Rough figures, taken from calculations and perturbed at random.

Our approximate DFT-HSE06 estimate of the impurity segregation energy (interface minus bulk In0.5Al0.5As) for Sb substituting for As or P at the In0.5Al0.5As/InP(001) interface (1.43×10¹⁴ per cm²) is about 0.00 eV.
Approximate DFT-HSE06 pairing energy for Fermi level at the conduction band minimum (isolated defects minus complex) for a vacancy of Ge next to interstitial F in zinc-blende SiGe (F-43m, an ordered alloy) (remark: v_Ge–F_i can rearrange into a lower defect; v_Ge(-3) can rearrange into a lower defect; F_i can rearrange into a lower defect): 1.81 eV.
Using approximate DFT-HSE06, we find that the metastable (-1/-2) defect level below the bottom of the conduction band for a gallium–gallium defect pair (Ga_Al–Ga_Al) in theta-aluminum oxide (remark: some electrons of Ga_Al–Ga_Al(-2) may be the host's own; the host may rearrange around Ga_Al–Ga_Al(-2)) is about -0.17 eV.
Next is a silicon–hydrogen defect pair (Si_Al–H_i) in cubic aluminum arsenide, where approximate DFT-HSE06 puts the pairing energy for Fermi level at the conduction band minimum (isolated defects minus complex) at about 1.16 eV.
Estimated pairing energy for P_Se^0 + P_Se^0 → (P_Se-P_Se)^0 (isolated defects minus complex) for a phosphorus–phosphorus defect pair (P_Se–P_Se) in 2H-tungsten diselenide (remark: P_Se–P_Se(0) has its parts in two layers) (approximate DFT-r2SCAN): about 0.04 eV.
The approximate DFT-HSE06 number for the (+1/0) defect level above the top of the valence band of a zinc–lithium defect pair (Zn_Ga–Li_i) in beta-gallium(III) oxide (C2/m, no. 12) is about 0.06 eV.
For reference, the approximate DFT-r2SCAN relative energy for In-site substitution in the fourth In0.5Ga0.5As atomic layer (main interface site = 0) for substitutional Zn on the Al, Ga or In site at the In0.5Al0.5As/In0.5Ga0.5As(001) heterointerface (1.44×10¹⁴ per cm²) is 0.05 eV.
The barrier height ΦBp for a film of NbCrN on AlSb(001) (remark: this method failed its lab check), according to approximate r²SCAN with HSE06 band edges, is about 0.28 eV.
The approximate DFT-r2SCAN value of the impurity segregation energy (interface minus bulk AlN) for Cl as an interstitial at the interface of AlN on GaN(0001) (2.85×10¹⁴ per cm²) is -0.5 eV.
